Machine-learning estimates, not calculations

ML-predicted HSE06 predicts that a single Cl interstitial with a single Ca atom replacing Ga as its nearest neighbour in β-Ga2O3 (remark: shallow levels aren't counted) has a +1/0 ionization level above the VBM of 0.57 eV.
ML-predicted HSE06 gives a vacant Zn site beside Sr replacing a Zn atom in zinc-blende ZnSe a Fermi-level-dependent binding energy at the conduction band's bottom of 0.38 eV.
ML-estimated HSE06 gives Ti on the Ga sublattice with the Be_i defect as its nearest neighbour in wurtzite GaN (P63mc) a binding energy (attraction positive) for Ti_Ga(0) + Be_i(+2) + e⁻ → Ti_Ga–Be_i(+1) of 0.68 eV.
ML-r2SCAN gives the Ag_B–V_B complex [+1] in BAs (zinc-blende) a migration energy of 3.15 eV.
ML-estimated HSE06 gives a nearest-neighbor pair of a Cr atom at an interstitial site and Cl in place of one P atom in ZB InP (remark: shallow levels aren't counted) a (+2/+1) level measured from the valence band maximum of 0.96 eV.
ML-HSE06 gives interstitial K adjacent to W occupying one Hf site in m-HfO2 a binding energy, neutral complex from neutral partners of 1.23 eV.
ML-estimated HSE06 gives interstitial Cu next to interstitial Si in SiGe, ordered as zinc blende (the real alloy is random) a complex binding energy, Cu_i(-1) + Si_i(0) → Cu_i–Si_i(-1) of 1.04 eV.
estimated HSE06 gives a complex of oxygen at a selenium site and tellurium at a selenium site in bulk 2H-WSe2 a binding energy (positive if they attract) (O_Se(0) + Te_Se(0) → O_Se–Te_Se(0)) of 0.1 eV.